Estimated by a model fitted to DFT

compound & theory & remark & work of separation [J/m²] \\
\hline
MgCu2-type HfMo₂(100) on cubic Laves phase LuIr₂(100) & ML-r2SCAN+rVV10 & - & 6.38 \\
trigonal Ni₂In₃(011̄1) on orthorhombic Ba₅Sb₄(100) & ML-r2SCAN+rVV10 & this method failed a lab check: work of separation & 1.3 \\
Fm-3m NiSi2(111) on R-3m Ba3V2O8(0001) & ML-r2SCAN+rVV10 & this method failed a lab check: work of separation & 0.38 \\
monoclinic MoO₂(101̄) on monoclinic Al₂O₃(100) & ML-r2SCAN+rVV10 & this method failed a lab check: work of separation & 0.94 \\
I4/mcm Co2B(101) on Fm-3m TiN(100) & ML-r2SCAN+rVV10 & - & 2.36 \\
P63/mcm Hf5Al3N(10-10) on Fm-3m K2Te(110) & ML-r2SCAN+rVV10 & this method failed a lab check: work of separation & 0.86 \\
P63/mmc Be(0001) on Pnma SrZrO3(010) & ML-r2SCAN+rVV10 & this method failed a lab check: work of separation & 1.26 \\
Cu3Au-type VIr₃(111) on monoclinic Te₂O₅(001) & ML-r2SCAN+rVV10 & this method failed a lab check: work of separation & 1.98 \\
Fm-3m Ag(111) on Fm-3m LaMg3(111) & ML-r2SCAN+rVV10 & - & 1.96 \\
tetragonal Pt₃Ge(101) on cubic Pd₃Sn(111) & ML-r2SCAN+rVV10 & - & 3.22 \\
body-centered cubic W(100) on chalcopyrite AgInTe₂(110) & ML-r2SCAN+rVV10 & this method failed a lab check: work of separation & 2.59 \\
C49 ZrSi₂(010) on tetragonal Hf₂Ge(101) & ML-r2SCAN+rVV10 & - & 3.51 \\